Machine-learning estimates, not calculations

With ML-HSE06, we obtain for one Ta atom in place of a host Be atom and the H interstitial on neighbouring sites in wurtzite BeO (remark: shallow levels aren't counted) a transition level above valence band (+4/+2) of 2.42 eV. Calculations on Fe on Ga's site next to Ni on Ga's site in wurtzite GaN with ML-estimated HSE06 (remark: shallow levels aren't counted) yield a transition level above valence band (-1/-2) of 3.14 eV.